Within ML-r2SCAN+rVV10, Rb2In6AsMo23Ir10S14 (space group Pm) is found to have a predicted band gap of 0.00 eV.

Within ML-r2SCAN meta-GGA, rhombohedral Y₅C₃ (space group R3̄m) is found to have a predicted band gap of 0.00 eV.